ML-r²SCAN gives Pt₅In₂Mg (I4/mmm) an enthalpy of formation of -0.6 eV atom⁻¹.
ML-r2SCAN+rVV10 predicts that TeO₃ (112̄0) [R3̄c] on a Bi₂Te₂S (0001) [R3̄m] substrate (remark: this method failed a lab check) has a work of separation of 0.7 J m-2.
ML-r²SCAN predicts that a neutral Ir vacancy in Ir3In7 (Im-3m) (Ir-rich) has a formation energy E_f of 1.0 eV.
ML-r²SCAN gives Dy₁₆Pm₄₇Li (P4/mbm) (remark: 4f levels left out) a predicted band gap of 0.0 eV.
ML-r2SCAN+rVV10 predicts that amorphous Al67Zr18Cu15 oxynitride with 5% N (remark: a learned potential made the glass) has a ρ of 4.0 g cm⁻³.
ML-r2SCAN with HSE06 band edges gives a Si-on-P substitution in BeP₂ (C2/c) (in the growth environment that most promotes this defect) (remark: further charges may be stable) a formation energy ΔEf with the Fermi level at the center of the bandgap of 1.5 eV.
ML-r2SCAN with HSE06 band edges predicts that a La-on-Sr substitution in Sr₃P₂O₈ (R3̄m) (remark: further charges may be stable) has a (+1/0) level relative to the valence band maximum of 6.4 eV.
ML-r2SCAN+U gives SrNi₃C₄O₁₂ (R32) (at T = 300 K) a κ_lat without phonon-isotope scattering of 2.6 W/m·K.
ML-r2SCAN+rVV10 gives the (112) surface plane of Sc₂Th₅Te₄S₄ (I4₁/amd) a vacuum work function of 3.1 eV.
ML-r²SCAN predicts that the W₃Ti–ZrO₂ interface (remark: a learned potential made the glass) has an unrelaxed work of separation of 3.7 J m-2.
ML-r2SCAN on a learned potential's paths gives interstitial Ca (Caᵢ) diffusion in ScPt₂Ca₂ (C2/c) (path: the easiest) a diffusion barrier of 0.2 eV.
ML-r2SCAN+rVV10 predicts that single-layer arsenene contacted by HfN (100) has an unrelaxed work of separation W_sep of 1.7 J m-2.